ML-r2SCAN meta-GGA gives LaAu2AlNb [P4/nmm] a permittivity at 633 nm (ε2) of 19.9.

ML-r2SCAN meta-GGA predicts that Sc3CAs [Cmcm] has a permittivity at 633 nm (ε2) of 10.5.

ML-r2SCAN meta-GGA predicts that La2IrAu3In4 intermetallic [P-4m2, tetragonal] has a permittivity at 633 nm (ε2) of 14.8.

ML-r2SCAN meta-GGA predicts that Sc8CIn4O3 [R-3m] has a permittivity at 633 nm (ε2) of 17.0.

ML-r2SCAN meta-GGA predicts that Ta5HfIr6 [P21/m] has a permittivity at 633 nm (ε2) of 18.6.

ML-r2SCAN meta-GGA predicts that CaNi4Zn intermetallic [P-6m2, hexagonal] has a permittivity at 633 nm (ε2) of 18.5.

ML-r2SCAN meta-GGA gives Sr2Pd5Fe4 intermetallic [Fmmm, orthorhombic] a permittivity at 633 nm (ε2) of 18.7.

ML-r2SCAN meta-GGA gives BaLaMg2Rh intermetallic [P4/mmm, tetragonal] a permittivity at 633 nm (ε2) of 13.1.

ML-r2SCAN+rVV10 gives Cu1 Sn1 Te1 [P3m1, trigonal] a permittivity at 633 nm (ε2) of 25.3.

ML-r2SCAN meta-GGA predicts that LuTl intermetallic [Pm-3m, cubic] has a permittivity at 633 nm (ε2) of 25.2.

ML-r2SCAN meta-GGA gives Ti3SrCN [P-3m1] a permittivity at 633 nm (ε2) of 11.9.

ML-r2SCAN meta-GGA gives Al3InCu4Rh8 [P4/mmm] a permittivity at 633 nm (ε2) of 18.4.